Estimated by a model fitted to DFT

hexagonal C(0001) on a hexagonal TiSe(10-10) substrate | ML-estimated r²SCAN+rVV10 | work of interfacial separation: 0.3 J/m2
Nb(110) on ZnAl2O4(001) (spinel structure) | ML-estimated r²SCAN+rVV10 (remark: this method failed a lab check: a work of adhesion's change between two substrates) | work of separation (WoS): 1.6 J/m2